Predictions of a model fitted to DFT for materials that may not exist (not simulated directly):

When the (0 1 0) Cu₃P₂O₈ surface [No. 2] is calculated with ML-r²SCAN+rVV10, the surface energy σ is 0.71 J/m2.

We ran ML-r²SCAN+U on Gd₂TeO₆ [No. 60] and found that its bulk modulus K is 138 GPa.

We ran ML-DFT (r2SCAN) on Ba₄Li₃In₈Ni [No. 161] and found that its estimated energy band gap is 0.00 eV.

When SrAg₂SiSe₄ [No. 23] is calculated with ML-hybrid DFT (HSE06), the estimated energy band gap is 0.91 eV.